* Rh3Al2 in P4/mbm, (211) surface: ML-RPBE DFT (RPBE) adsorption energy for H* -0.55 eV
* intermetallic Pr₂HfAl₁₂Pd₂₄ in #139, (100) facet: an ML model of the study of adsorption in HSE06+D4 (starting from r2SCAN's structures) energy of adsorption of hydrogen from D4-corrected HSE06 -0.73 eV
* Mg3AgSb3 in P-6m2, (10-10) surface: an ML model of the study of adsorption in HSE06 (starting from r2SCAN's structures) DFT-HSE06 adsorption energy of atomic fluorine -1.42 eV
* tantalum titanium aluminum boride (Ta₂Ti₂Al₂₃B₉) in #216, (211) facet: ML-r²SCAN adsorption energy of H₂O calculated with the r²SCAN functional -0.90 eV
* VO in Pm-3m, (110) surface: ML-RPBE DFT (RPBE) adsorption energy for N* -1.04 eV
* indium telluride (In₇Te₁₀) in #10, (001) facet: ML-r²SCAN H adsorption energy (r2SCAN) 0.25 eV
* potassium tantalum chloride (KTaCl₆) in #148, (112̄0) facet: an ML model of the study of adsorption in HSE06+D4 (starting from r2SCAN's structures) energy of adsorption of fluorine from D4-corrected HSE06 1.61 eV
* nickel indium silicide (Ni₂InSi₄) in #227, (311) facet: an ML model of the study of adsorption in HSE06 (starting from r2SCAN's structures) adsorption energy E_ads of CH₃ calculated with the HSE06 hybrid functional 0.06 eV
* intermetallic Zr₂CuOs in #225, (331) facet: ML-RPBE DFT (RPBE) adsorption energy for H* -0.74 eV
* double perovskite Ba₂NiWO₆, (210) facet: ML-r²SCAN adsorption energy of CO calculated with the r²SCAN functional -0.68 eV
* chromium tantalum nitride (CrTa₅N₃) in #8, (110) facet: ML-RPBE DFT (RPBE) adsorption energy for O* -2.45 eV
* europium indium germanide (Eu₂InGe) in #57, (010) facet: an ML model of the study of adsorption in HSE06+D4 (starting from r2SCAN's structures) energy of adsorption of chlorine from D4-corrected HSE06 -2.72 eV
* zinc indium telluride (ZnIn₂Te₄) in #82, (100) facet: ML-RPBE adsorption energy of CO calculated with the RPBE functional -0.14 eV
* intermetallic YPt in #194, (0001) facet: ML-r²SCAN adsorption energy of CO calculated with the r²SCAN functional -1.57 eV
* samarium molybdenum oxide (Sm₂Mo₄O₁₅) in #2, (001) facet: ML-RPBE DFT (RPBE) adsorption energy for O* 3.51 eV
* N₃B in #63, (021) facet: ML-BEEF-vdW, on RPBE's structures adsorption energy ΔE_N calculated with the BEEF-vdW functional 2.10 eV
* cobalt manganese selenide (CoMnSe) in #10, (100) facet: ML-RPBE DFT (RPBE) adsorption energy for H* 0.21 eV
* niobium sulfide (Nb₅S₄) in #87, (110) facet: ML-RPBE DFT (RPBE) adsorption energy for N* -0.01 eV
* Ba2SrMg12Ga6 in I41/amd, (100) surface: ML-r²SCAN S adsorption energy (r2SCAN) -2.77 eV
* palladium hydride (Pd₈H₇) in #225, (111) facet: ML-r²SCAN adsorption energy of OOH calculated with the r²SCAN functional 3.56 eV
* intermetallic NiZnGa in #131, (101) facet: ML-RPBE DFT (RPBE) adsorption energy for H* -0.21 eV
* tin vanadium sulfide (SnVS₃) in #14, (001) facet: ML-RPBE adsorption energy of OH calculated with the RPBE functional 0.73 eV
* Al₂GeS in #122, (110) facet: ML-RPBE DFT (RPBE) adsorption energy for O* -0.71 eV
* palladium telluride (PdTe₅) in #63, (010) facet: ML-RPBE adsorption energy of CH₃ calculated with the RPBE functional 1.48 eV